# Neural-network predictions for real and hypothetical materials (not first-principles results)

Q: What does ML-r2SCAN+rVV10 give for amorphous Ge$_{0.22}$Te$_{0.51}$Se$_{0.27}$ (remark: a learned potential made the glass)?
A: The density is 5.01 g/cm³.

Task: estimate the ML-r2SCAN+rVV10 result for amorphous Al$_{0.56}$B$_{0.24}$Ca$_{0.2}$O$_{1.4}$ (remark: a learned potential made the glass).
Answer: density 2.78 g/cm³

Task: estimate the ML-r2SCAN+rVV10 result for amorphous Si$_{0.27}$Sb$_{0.2}$Se$_{0.53}$ (remark: a learned potential made the glass).
Answer: density 3.94 g/cm³

Task: estimate the ML-r2SCAN+rVV10 result for amorphous Y$_{0.69}$Al$_{0.16}$Zr$_{0.15}$O$_{1.575}$ (remark: a learned potential made the glass).
Answer: density 4.95 g/cm³

Task: estimate the ML-r2SCAN+rVV10 result for amorphous Sb$_{0.54}$Se$_{0.46}$ (remark: a learned potential made the glass).
Answer: density 5.52 g/cm³

Task: estimate the ML-r2SCAN+rVV10 result for amorphous Sn oxynitride with 49% N (remark: a learned potential made the glass).
Answer: density 6.37 g/cm³

Q: What does ML-r2SCAN+rVV10 give for amorphous Sn$_{0.76}$Zn$_{0.18}$Al$_{0.06}$O$_{1.79}$ (remark: a learned potential made the glass)?
A: The density is 6.32 g/cm³.

Q: What does ML-DFT (r2SCAN) give for amorphous Ni$_{0.31}$W$_{0.19}$B$_{0.35}$P$_{0.15}$ (remark: a learned potential made the glass)?
A: The density is 9.56 g/cm³.

Task: estimate the ML-r2SCAN+rVV10 result for amorphous Zr10Te86Se4 (remark: a learned potential made the glass).
Answer: density 5.58 g/cm³

Q: What does ML-r2SCAN+rVV10 give for amorphous Zr$_{0.54}$Ti$_{0.34}$Ba$_{0.12}$O$_{1.88}$ (remark: a learned potential made the glass)?
A: The density is 4.96 g/cm³.

Task: estimate the ML-r2SCAN+rVV10 result for amorphous Sn82W11Al7 oxide (remark: a learned potential made the glass).
Answer: density 6.43 g/cm³

Task: estimate the ML-r2SCAN+rVV10 result for amorphous Zn$_{0.77}$Sn$_{0.23}$O$_{1.23}$ (remark: a learned potential made the glass).
Answer: density 5.95 g/cm³

Task: estimate the ML-r2SCAN+rVV10 result for amorphous Hf$_{0.59}$Ta$_{0.17}$La$_{0.14}$Sc$_{0.1}$O$_{1.965}$ (remark: a learned potential made the glass).
Answer: density 8.31 g/cm³

Q: What does ML-r2SCAN+rVV10 give for amorphous Al45In55 (remark: a learned potential made the glass)?
A: The density is 5.40 g/cm³.

Q: What does ML-r2SCAN+rVV10 give for amorphous Ti33W34Y27Lu6 oxide (remark: a learned potential made the glass)?
A: The density is 5.63 g/cm³.

Task: estimate the ML-r2SCAN+rVV10 result for amorphous Si$_{0.11}$Sb$_{0.32}$Se$_{0.42}$S$_{0.15}$ (remark: a learned potential made the glass).
Answer: density 4.40 g/cm³

Q: What does ML-r2SCAN+rVV10 give for amorphous Al$_{0.52}$Lu$_{0.32}$Si$_{0.16}$O$_{1.58}$ (remark: a learned potential made the glass)?
A: The density is 5.18 g/cm³.

Task: estimate the ML-r2SCAN+rVV10 result for amorphous Si$_{0.48}$Ta$_{0.26}$Zr$_{0.26}$O$_{2.13}$ (remark: a learned potential made the glass).
Answer: density 4.43 g/cm³

Q: What does ML-r2SCAN+rVV10 give for amorphous Hf$_{0.83}$Ti$_{0.12}$Al$_{0.05}$O$_{1.975}$ (remark: a learned potential made the glass)?
A: The density is 8.68 g/cm³.

Q: What does ML-r2SCAN+rVV10 give for amorphous Si$_{0.66}$Bi$_{0.22}$B$_{0.12}$O$_{1.83}$ (remark: a learned potential made the glass)?
A: The density is 3.73 g/cm³.

Task: estimate the ML-DFT (r2SCAN) result for Ta$_{0.59}$Ni$_{0.24}$La$_{0.17}$ glass (remark: a learned potential made the glass).
Answer: density 12.37 g/cm³

Q: What does ML-DFT (r2SCAN) give for Co$_{0.4}$Fe$_{0.24}$B$_{0.36}$ glass (remark: a learned potential made the glass)?
A: The density is 7.55 g/cm³.

Task: estimate the ML-r2SCAN+rVV10 result for amorphous YSrSiO$_x$N$_y$ (Y:Sr:Si = 47:46:7, O:N = 76:24) (remark: a learned potential made the glass).
Answer: density 4.65 g/cm³

Task: estimate the ML-r2SCAN+rVV10 result for amorphous Si$_{0.55}$Sr$_{0.4}$Al$_{0.05}$O$_{1.575}$ (remark: a learned potential made the glass).
Answer: density 3.38 g/cm³

Q: What does ML-r2SCAN+rVV10 give for amorphous Ta$_{0.15}$La$_{0.14}$S$_{0.71}$ (remark: a learned potential made the glass)?
A: The density is 5.10 g/cm³.

Q: What does ML-r2SCAN+rVV10 give for amorphous Al$_{0.14}$W$_{0.13}$Se$_{0.66}$S$_{0.07}$ (remark: a learned potential made the glass)?
A: The density is 4.67 g/cm³.

Task: estimate the ML-r2SCAN+rVV10 result for amorphous Ti$_{0.18}$Te$_{0.12}$Se$_{0.7}$ (remark: a learned potential made the glass).
Answer: density 4.51 g/cm³

Task: estimate the ML-r2SCAN+rVV10 result for amorphous Si$_{0.77}$B$_{0.14}$Ti$_{0.09}$O$_{1.93}$ (remark: a learned potential made the glass).
Answer: density 2.24 g/cm³

Task: estimate the ML-r2SCAN+rVV10 result for amorphous Ti56Zr34Ta10 oxide (remark: a learned potential made the glass).
Answer: density 5.01 g/cm³

Task: estimate the ML-r2SCAN+rVV10 result for amorphous Bi$_{0.35}$As$_{0.44}$S$_{0.21}$ (remark: a learned potential made the glass).
Answer: density 6.02 g/cm³

Task: estimate the ML-r2SCAN+rVV10 result for amorphous Ge$_{0.22}$As$_{0.27}$S$_{0.51}$ (remark: a learned potential made the glass).
Answer: density 3.30 g/cm³

Task: estimate the ML-r2SCAN+rVV10 result for amorphous Sn$_{0.9}$Mg$_{0.06}$Si$_{0.04}$O$_{1.94}$ (remark: a learned potential made the glass).
Answer: density 6.28 g/cm³